Properties predicted by machine learning for real and hypothetical materials (not first-principles results).

compound & space group & system & method & remark & result \\
\hline
Li3SrGaSe4 & Pca21 & at 300 K & ML-r²SCAN & - & median lifetime (heat carriers) 12 ps \\
LiHBrCl & P-1 & - & ML-r²SCAN+rVV10 shifted to the HSE06 gap & - & predicted onset above band gap 0.12 eV \\
triclinic Mg6CsSiH14 & P-1, #2 & - & ML-r²SCAN shifted to the HSE06 gap & - & onset of direct absorption at 10 per μm 3.5 eV \\
tetragonal Fe2VZr6Sb6 & I4/mmm, #139 & - & ML-r²SCAN & - & largest atomic moment 2.6 μB \\
Ru3Te4 & C2/m & - & ML-r²SCAN+rVV10 & - & mean interband ε2 from 800 to 2500 nm 25 \\
Tm2Zn22Ni6Rh9 & I4/m & - & ML-r²SCAN & - & elastic constant (C33) 210 GPa \\
lutetium lanthanum oxide glass (La/(Lu+La) = 0.28) & - & - & ML-r²SCAN with HSE06's shift & a learned potential made the glass; this method failed a lab check & refractive index at 633 nm 2.02 \\
orthorhombic PtV3 & Cmmm, #65 & - & ML-r²SCAN & - & least unscreened plasma energy over polarisations 3.4 eV \\